# ML estimates for materials that may not exist

[ML-r²SCAN shifted to the HSE06 gap + spin-orbit coupling] HfNI (R-3m): birefringence in the long-wavelength limit = 0.074
[ML-r²SCAN+rVV10 shifted to the HSE06 gap] rubidium silver hafnium telluride Rb2Ag2HfTe4 (P-31c): birefringence in the long-wavelength limit = 0.129
[ML-r²SCAN shifted to the HSE06 gap + spin-orbit coupling] Bi4C6O15 (C2/c): birefringence in the long-wavelength limit = 0.211
[ML-r²SCAN shifted to the HSE06 gap] thallium scandium hafnium selenide Tl3Sc3HfSe8 (R-3m): birefringence in the long-wavelength limit = 0.104
[ML-r²SCAN+U shifted to the HSE06 gap] Cu10PbW8AuO34 (P-1): birefringence in the long-wavelength limit = 0.255
[ML-r²SCAN shifted to the HSE06 gap] C32H24N2O8Rh2 (C2/m): birefringence in the long-wavelength limit = 0.37
[ML-r²SCAN+rVV10 shifted to the HSE06 gap] sodium lead uranium sulfide Na3Pb2US6 (C2/m): birefringence in the long-wavelength limit = 0.257
[ML-r²SCAN shifted to the HSE06 gap] Cs2AsGa9 (P1): birefringence in the long-wavelength limit = 0.61
[ML-r²SCAN+rVV10 shifted to the HSE06 gap] Mg2As3I (C2/c): birefringence in the long-wavelength limit = 0.147
[ML-r²SCAN+rVV10 shifted to the HSE06 gap] C6H6ClAs (Pnma): birefringence in the long-wavelength limit = 0.215
[ML-r²SCAN+rVV10 shifted to the HSE06 gap] SrNiGeSe4 (Ama2): birefringence in the long-wavelength limit = 0.32
[ML-r²SCAN+rVV10 shifted to the HSE06 gap] barium radium scandium iodide BaRa3Sc2I14 (Pmm2): birefringence in the long-wavelength limit = 0.0225
[ML-r²SCAN shifted to the HSE06 gap] Fr2ZrS3O12 (R-3m): birefringence in the long-wavelength limit = 0.0151
[ML-r²SCAN+rVV10 shifted to the HSE06 gap] Ba2In2Ge2Pb8S13 (P-1): birefringence in the long-wavelength limit = 0.110
[ML-r²SCAN+rVV10 shifted to the HSE06 gap] K2SeS2 (Cmc21): birefringence in the long-wavelength limit = 0.58
[ML-r²SCAN+rVV10 shifted to the HSE06 gap] C12H21NO2 (P-1): birefringence in the long-wavelength limit = 0.105
[ML-r²SCAN+rVV10 shifted to the HSE06 gap] Ba2VScS5 (Cmc21): birefringence in the long-wavelength limit = 0.199
[ML-r²SCAN shifted to the HSE06 gap] barium lanthanum ruthenium oxide BaLa2RuO7 (P21/c): birefringence in the long-wavelength limit = 0.226
[ML-r²SCAN+rVV10 shifted to the HSE06 gap] molybdenum indium chloride MoInCl4 (C2/c): birefringence in the long-wavelength limit = 0.071
[ML-r²SCAN+rVV10 shifted to the HSE06 gap] Y2InS4Cl (C2/m): birefringence in the long-wavelength limit = 0.087
[ML-r²SCAN+rVV10 shifted to the HSE06 gap] Rb2PtCl3F (Amm2): birefringence in the long-wavelength limit = 0.172
[ML-r²SCAN shifted to the HSE06 gap] Be6GeO8 (P-42m): birefringence in the long-wavelength limit = 0.0100
[ML-r²SCAN shifted to the HSE06 gap] lithium hafnium titanium nitride Li6HfTi2N6 (P-31m): birefringence in the long-wavelength limit = 0.39
[ML-r²SCAN+U+rVV10 shifted to the HSE06 gap] gold chromium fluoride AuCrF7 (P1): birefringence in the long-wavelength limit = 0.271